Machine-learning estimates, not calculations

| Crystal | Functional | Ideal work of separation [J m⁻²] |
|---|---|---|
| WC-type molybdenum phosphide (10-10) on top of tetragonal tungsten monoboride (001) | ML-estimated r2SCAN+rVV10 | 2.91 |